Approximate values: calculated results with some random noise added.

The approximate r²SCAN data give the upper bound on the 3D migration barrier for K migration by the interstitial mechanism in GeO2 (P3121, α-quartz, charge +1) as 1.5 eV.
If you need the upper bound on the 3D migration barrier for $\mathrm{Ge_{i}}$ migration in orthorhombic yttrium fluoride (Pnma, net charge 0), approximate r²SCAN gives 0.92 eV.
Within the approximate r²SCAN approximation, the upper bound on the 3D migration barrier for N migration by the interstitial mechanism in InGaAs2 (P-4m2, ordered zinc-blende, charge 0, unpaired electrons: 1) (remark: In r2SCAN, at the highest saddle, a mostly filled level lies 0.45 eV above the host's conduction edge, so with that method's gap the defect may not hold this charge there) takes the value 1.98 eV.
Approximate r²SCAN predicts the upper bound on the 3D migration barrier for He migration by the interstitial mechanism in HfO2 (Pca21, polar orthorhombic, charge 0) to be about 1.9 eV.
